All results below come from a machine-learned surrogate that estimates what the named method would give; none is a calculation or measurement. Some random noise has been added.

With exchange and correlation described by ML-estimated HSE06, the neutral complex binding energy for substitutional Zr on the Si site next to one Fe atom in place of a host Ge atom in SiGe is 1.7 eV.
Property: pair binding energy (energy of the isolated neutral defects minus that of the neutral pair); system: a defect pair in ZnS (F-43m) with a single Sb atom replacing S next to As substituting for S; ML-estimated HSE06 value: 1.5 eV.
Using ML-estimated r2SCAN+rVV10, we find that the film-substrate work of separation (including relaxation, with the impurity remaining on the surface where it is more stable) for a film of Sn(100) on fluorite-type CaF2(111) with a sheet density of 4.4e14 B atoms per cm² at the interface (remark: this method failed a lab check: a work of adhesion's change between two substrates) is 0.4 J/m2.
The entry for the S_C substitutional defect as a nearest neighbour of Sn substituting for Si in SiC (P63mc) records the ML-estimated HSE06 neutral-pair binding energy as 1.2 eV.
What does ML-estimated r2SCAN give for the relaxed work of separation of the TiN(001)/MgTiO3(10-14) (ilmenite structure) junction incorporating 8.0 atoms/nm² of C (remark: not checked against measurements)? 0.8 J/m².
As for a single ZnSi3V defect in Ge, the overall cluster binding energy (all species neutral, positive when more stable than the fully separated parts) with ML-estimated HSE06 comes out at 1.3 eV.
ML-estimated r2SCAN puts the segregation energy for substitutional Ge at the boundary between Si(111) and a film of Y3Ge5 (remark: an idealized interface) at -0.5 eV.
If ML-estimated r2SCAN is used for an extra W atom between lattice sites at the interface that Si(001) forms with amorphous SiO2 (remark: an idealized interface; a learned potential made the glass), the resulting interface segregation energy (lowest-energy interface site minus semiconductor bulk site) is 0.4 eV.
The ML-estimated r2SCAN number for the interfacial segregation energy (energy at the preferred interface site, taking the semiconductor interior as zero) of interstitial Nb placed at the TiN (rock salt)-on-Ge(110) interface (remark: an idealized interface) is -3.16 eV.
Here the binding energy (drop in energy from two distant neutral defects to one neutral pair) for SiGe, ordered as zinc blende (the real alloy is random) containing the Na interstitial and the B_Ge substitutional defect as nearest neighbours is given by ML-estimated HSE06 as about 1.1 eV.
According to ML-estimated r2SCAN, the solute segregation energy (energy with the dopant at its preferred interface site less that with it in the semiconductor) for substitutional P at the boundary between Si(001) and a film of BaSi6 (relaxed from COD 8103027) (remark: an idealized interface) equals -0.73 eV.
The ML-estimated r2SCAN segregation energy per dopant atom for an interstitial Fe atom in the interfacial region of Yb/Ge(110) (remark: an idealized interface) is -2.98 eV.
If ML-estimated HSE06 is used for the Ag interstitial attached to a cluster of four P substituted next to a vacancy in Si, the resulting trap binding energy (last interstitial only, all species neutral, positive if trapped) is about 4.1 eV.
[ML-estimated HSE06] The binding energy (energy released when two neutral defects form a neutral pair) for the Fe interstitial with the W-on-Si substitution as its nearest neighbour in Si (Fd-3m) is 2.6 eV.
Applied to a substitutional Ga atom at the plane of contact between In and Ge(111) (remark: an idealized interface), ML-estimated r2SCAN gives the segregation energy (negative when the best interface site is more stable than a site inside the semiconductor) as -0.15 eV.
The table lists the ML-estimated r2SCAN+rVV10 relaxed separation work for TiN(001) deposited over 10.5 atoms of H per square nanometre on TiSi2(001) (C49 structure) (remark: this method has passed no lab check, and failed one on pairs that react) as about 0.7 J/m².
